# Learned estimates of DFT results (not calculations)

crystal, method, remark, W_sep (unrelaxed) [J/m^2]
"interface between crystalline BiMo and Al2O3, with 2 O/nm² at the interface", ML-DFT-r2SCAN, a learned potential made the glass, 1.1